ScGaGe features an ML-estimated linear thermal expansion coefficient of 16 10⁻⁶ K⁻¹.

Zn0.2Mg0.8Cr2O4 features an ML-estimated linear thermal expansion coefficient of 12 10⁻⁶ K⁻¹.